Machine-learning estimates for materials that may not exist (not calculations)

We ran ML-r²SCAN on CaSrAlSiSb (P3m1) and found that its formation enthalpy is -0.74 eV per atom.